# Surrogate-model predictions for real and hypothetical materials

ML-DFT (r2SCAN) run on rhombohedral HfW4C5(11-20) surface (space group R3m) finished: tensile surface stress averaged over directions = 2.84 N/m
ML-r²SCAN+rVV10 run on non-crystalline (Al2O3)0.53(Y2O3)0.4(B2O3)0.07 (remark: a learned potential made the glass) finished: mean bond length = 2.038 Å
ML-r²SCAN and HSE06 run on monoclinic ZnMnB4O8 (space group C2) finished: ionic permittivity = 5.4
ML-DFT (r2SCAN) run on BaMg2Ni2 (space group I4/mmm) finished: volume = 21.7 Å³ per atom
ML-r²SCAN+rVV10 with HSE06 band edges run on hexagonal Hf(10-10) on tetragonal Ga2AsP(100) [zincblende (110)] (remark: this method failed a lab check) finished: hole barrier = 0.87 eV
ML-DFT (r2SCAN) run on cubic YPd (space group Pm-3m) finished: interband ε2 (1 eV) = 6.7
ML-DFT (r2SCAN) run on CeScZn2Ge2 (space group P4/m) finished: lead of parallel spins over the best other order = -1 meV per magnetic atom
ML-r²SCAN+rVV10 run on triclinic ZnIn2O2S2 (space group P1) finished: vibrational free energy (298 K) = 6 meV/atom
ML-r²SCAN+U run on Cs2CuTi(Nb2O7)2 (space group P1) finished: Young's modulus = 111 GPa
ML-r²SCAN+rVV10 run on Al2BiAs2 (space group P-6m2) finished: volume = 25.7 Å³ per atom
ML-r²SCAN+rVV10 run on Pt2HgBi (space group P31m) finished: density = 15.8 g/cm³
ML-DFT (r2SCAN) run on hexagonal Zr5AuBi3 (space group P63/mcm) finished: density = 10.5 g/cm³